Estimates from a network trained on simulations for possibly hypothetical materials.

crystal  symmetry  functional  remark  ω_max(Γ) [1/cm]
MgSrTe2  I4/mcm, #140  ML-r2SCAN+rVV10  without LO-TO splitting  286
Sm2O3  Ia-3  ML-r2SCAN  without LO-TO splitting  567
Ag2TiO3  P21/c  ML-r2SCAN  without LO-TO splitting  726
Cu2F10Ni2Pd  P-1, #2  ML-r2SCAN+U  without LO-TO splitting  536
Fe2Mo3O8  P3, #143  ML-r2SCAN  without LO-TO splitting  722
Hf3Mo2Nb4O24Ti  Pbcn, #60  ML-r2SCAN  without LO-TO splitting  1035
F4MoO2Rb2  Ama2, #40  ML-r2SCAN  without LO-TO splitting  971
GeOSe  Pnna, #52  ML-r2SCAN+rVV10  without LO-TO splitting  792
Ca5Cu2O11P2  Pna2_1, #33  ML-r2SCAN+U  without LO-TO splitting  1041
BiCl2I10Pa2  P31m, #157  ML-r2SCAN+rVV10  without LO-TO splitting  208
sodium gallate (NaGaO2)  R-3m, #166  ML-r2SCANh  without LO-TO splitting  599
Hf2MoO5  P-1, #2  ML-r2SCAN  without LO-TO splitting  717